Properties predicted by machine learning for materials that may not exist (not first-principles results).

With ML-r²SCAN, we obtain for tetragonal Zr₃AuZn₂ (P4/mmm) an Im ε_inter at ħω = 1.5 eV of 25.3. With ML-r²SCAN, we obtain for Ca2Ga10FeRu4Rh3 (R-3m) an Im ε_inter at ħω = 1.5 eV of 25.1. With ML-r2SCAN+rVV10, we obtain for tetragonal Sr₂MgPtGa₄ (I4̄m2) an Im ε_inter at ħω = 1.5 eV of 19.0. With ML-r2SCAN+rVV10, we obtain for orthorhombic NiZrInSe₃ (Immm) an Im ε_inter at ħω = 1.5 eV of 9.4. With ML-r²SCAN, we obtain for tetragonal Mn₃Cu₄Ca (I4/mmm) an Im ε_inter at ħω = 1.5 eV of 19.2. Calculations on tetragonal BaAg₆Ge₂ (P4/mmm) with ML-r²SCAN yield an Im ε_inter at ħω = 1.5 eV of 20.2. With ML-r²SCAN, we obtain for Eu3Sc2Ni13As2P4 (Fmmm) an Im ε_inter at ħω = 1.5 eV of 21.4. Calculations on Ca9Ga3Ge4B2Pd27 (Cm) with ML-r²SCAN yield an Im ε_inter at ħω = 1.5 eV of 22.5. With ML-r²SCAN, we obtain for Ti4Co5In (P4/mmm) an Im ε_inter at ħω = 1.5 eV of 17.6. With ML-r²SCAN, we obtain for Sc6AlRh8O (C2/c) an Im ε_inter at ħω = 1.5 eV of 22.4. Calculations on orthorhombic Ta₁₂AlGa₃ (Pmmm) with ML-r²SCAN yield an Im ε_inter at ħω = 1.5 eV of 28.7. Calculations on orthorhombic TmCoB₂ (Cmcm) with ML-r²SCAN yield an Im ε_inter at ħω = 1.5 eV of 25.5.